Estimated by a model fitted to DFT

Calculations on the ZrTe3(001) (P2_1/m)/KrF2(101) (I4/mmm) interface with ML-r2SCAN+rVV10 (remark: this method failed a lab check: work of separation) yield an ideal work of separation (W_sep) of 0.3 J m⁻². Calculations on the BiInO3(100) (Pna2_1)/RbHoO2(10-11) (R-3m) interface with ML-r2SCAN+rVV10 yield an ideal work of separation (W_sep) of 1.06 J m⁻². Calculations on the Ti2GaC(0001) (P6_3/mmc)/SrTl(111) (Pm-3m) interface with ML-r2SCAN+rVV10 yield an ideal work of separation (W_sep) of 2.39 J m⁻². With ML-r2SCAN+rVV10, we obtain for the Na2S(111) (Fm-3m)/SiGe(110) (F-43m) interface an ideal work of separation (W_sep) of 0.34 J m⁻². With ML-r2SCAN+rVV10, we obtain for the BaAg5(10-10) (P6/mmm)/YAg(111) (Pm-3m) interface an ideal work of separation (W_sep) of 2.2 J m⁻². Calculations on AgMg(110) on TiO2-ended SrTiO3(001) (cubic perovskite structure) with ML-r2SCAN+rVV10 (remark: this method failed a lab check: a work of adhesion's change between two substrates) yield a separation work of 1.29 J m⁻². Calculations on the La2Hf2O7(110) (Fd-3m)/Cu3TaSe4(110) (P-43m) interface with ML-r2SCAN+rVV10 yield an ideal work of separation (W_sep) of 0.68 J m⁻². Calculations on the CdBr2(0001) (P6_3mc) [4H polytype]/ZnSiO3(100) (C2/c) interface with ML-r2SCAN+rVV10 yield an ideal work of separation (W_sep) of 0.33 J m⁻². Calculations on the Ba2Nb5O9(001) (P4/mmm)/LiGa(110) (Fd-3m) interface with ML-r2SCAN+rVV10 yield an ideal work of separation (W_sep) of 1.26 J m⁻². Calculations on the HfB2(10-11) (P6/mmm)/ZnRh2O4(110) (Fd-3m) interface with ML-r2SCAN+rVV10 (remark: this method failed a lab check: work of separation) yield an ideal work of separation (W_sep) of 4.15 J m⁻². Calculations on Fm-3m PtIn2(111) on Fm-3m LuS(100) with ML-r2SCAN+rVV10 yield an ideal work of separation (W_sep) of 1.31 J m⁻². Calculations on the Tm(10-11) (P6_3/mmc)/Er2O2Se(0001) (P-3m1) interface with ML-r2SCAN+rVV10 (remark: this method failed a lab check: work of separation) yield an ideal work of separation (W_sep) of 2.53 J m⁻².